Surrogate-model predictions

ML-HSE06 run on rhombohedral perovskite LaAlO3, vacancy–nickel complex (V_Al–Ni_i) (remark: shallow levels aren't counted) finished: E(+/0) - E_VBM = 1.19 eV
estimated HSE06 run on rutile SnO2 [#136], boron–lithium complex (B_Sn–Li_i) finished: binding energy of the complex (E_F at midgap, positive means attraction) = 1.17 eV
estimated HSE06 run on monoclinic ZrO2 [#14], carbon–oxygen complex (C_Zr–O_i) finished: binding energy of the complex ((C_Zr–O_i) (q = +3) formed from C_Zr (q = +1) + O_i (q = +2), positive means attraction) = 0.94 eV
estimated r2SCAN run on cubic BN [#216], chromium hopping between interstitial positions, zinc-blende, q=+1 finished: migration barrier = 1.95 eV
ML-r2SCAN run on NiSi [Pnma], Mn migration by the vacancy mechanism, orthorhombic, on Si's site, paired with a vacancy of Si finished: migration barrier = 1.72 eV
surrogate r2SCAN run on CdTe [F-43m], Ge migration by the interstitial mechanism, zinc-blende, charge +2 finished: migration barrier = 0.71 eV
ML-predicted HSE06 run on C [Fd-3m], Al on C's site next to interstitial Co (remark: shallow levels aren't counted) finished: E(+/0) - E_VBM = 0.41 eV
ML-HSE06 run on 3C-SiC, aluminum–copper complex (Al_Si–Cu_i) finished: binding energy of the complex (E_F at the CBM, positive means attraction) = 0.83 eV